Estimated by a model fitted to DFT

WC (10-10) deposited on TaSi2 (10-11) by ML-predicted r2SCAN+rVV10 => ideal work of separation (W_sep) 4.23 J/m^2
TaC (100) deposited on Li2O (111) by ML-predicted r2SCAN+rVV10 (remark: this method failed a lab check: work of separation) => ideal work of separation (W_sep) 0.68 J/m^2
CeO2 (111)–Nb (110) interface by ML-predicted r2SCAN+rVV10 (remark: this method failed a lab check: a work of adhesion's change between two substrates) => separation work 3 J/m^2
Al3Sc(111) on W-ended WC(0001) (tungsten carbide structure) by ML-predicted r2SCAN+rVV10 (remark: this method has passed no lab check, and failed one on pairs that react) => separation work 4.02 J/m^2
Nb4N5 (100) deposited on BiSe2 (10-1) by ML-predicted r2SCAN+rVV10 (remark: this method failed a lab check: work of separation) => ideal work of separation (W_sep) 1.35 J/m^2
TiSi (110) deposited on CuGaS2 (110) by ML-predicted r2SCAN+rVV10 (remark: this method failed a lab check: work of separation) => ideal work of separation (W_sep) 1.56 J/m^2
I4/mcm Mo5Si3(101) on Pmmn RuB2(001) by ML-predicted r2SCAN+rVV10 => ideal work of separation (W_sep) 4.37 J/m^2
BaS3 (100) deposited on KZnF3 (100) by ML-predicted r2SCAN+rVV10 => ideal work of separation (W_sep) 0.81 J/m^2
TiIr3 (111) deposited on Fe4N (111) by ML-predicted r2SCAN+rVV10 => ideal work of separation (W_sep) 5.62 J/m^2
PtGe (001) deposited on SrNbO3 (101) by ML-predicted r2SCAN+rVV10 => ideal work of separation (W_sep) 1.65 J/m^2
R-3 ZnPdF6(0001) on R-3c AlF3(0001) by ML-predicted r2SCAN+rVV10 => ideal work of separation (W_sep) 0.48 J/m^2
TiIr3 (100) deposited on CaCN2 (01-12) by ML-predicted r2SCAN+rVV10 (remark: this method failed a lab check: work of separation) => ideal work of separation (W_sep) 1.37 J/m^2
Sr (0001) deposited on GaSb (110) by ML-predicted r2SCAN+rVV10 (remark: this method failed a lab check: work of separation) => ideal work of separation (W_sep) 1.45 J/m^2
TiRu (111) deposited on TaB2 (10-11) by ML-predicted r2SCAN+rVV10 => ideal work of separation (W_sep) 3.84 J/m^2
Ho (0001) deposited on BP (111)B by ML-predicted r2SCAN+rVV10 (remark: this method failed a lab check: work of separation) => ideal work of separation (W_sep) 3.48 J/m^2
NaCl (110)–Ni (001) interface by ML-predicted r2SCAN+rVV10 (remark: this method failed a lab check: a work of adhesion's change between two substrates) => separation work 0.74 J/m^2
TaSb2 (001) deposited on AlGaN2 (100) [wurtzite (11-20)] by ML-predicted r2SCAN+rVV10 (remark: this method failed a lab check: work of separation) => ideal work of separation (W_sep) 2.19 J/m^2
P6222 NbSi2(10-11) on P4/mmm CoPt(100) by ML-predicted r2SCAN+rVV10 => ideal work of separation (W_sep) 4.52 J/m^2
Cu3Au (100) deposited on Nb3Sn (100) by ML-predicted r2SCAN+rVV10 => ideal work of separation (W_sep) 3.61 J/m^2
B-terminated VB2 (0001)–AgMg (110) interface by ML-predicted r2SCAN+rVV10 (remark: this method has passed no lab check, and failed one on pairs that react) => separation work 2.74 J/m^2
P-6m2 MoP(10-11) on R-3m Sb(0001) by ML-predicted r2SCAN+rVV10 => ideal work of separation (W_sep) 1.54 J/m^2
P63/mmc NbSe2(0001) on P4/nmm LaOCl(001) by ML-predicted r2SCAN+rVV10 (remark: this method failed a lab check: work of separation) => ideal work of separation (W_sep) 0.25 J/m^2
Fm-3m ZrO2(110) on Pnma SrCaGe(100) by ML-predicted r2SCAN+rVV10 => ideal work of separation (W_sep) 1.31 J/m^2
Nb5Si3 (100) deposited on Fe2B (101) by ML-predicted r2SCAN+rVV10 => ideal work of separation (W_sep) 4.18 J/m^2